Machine-learning estimates, not calculations

At the estimated r²SCAN+rVV10 level, tetragonal Fe2B (101)/α-GaGeTe (0001) (remark: this method failed a lab check: work of separation) shows a W_sep of 0.5 J/m^2.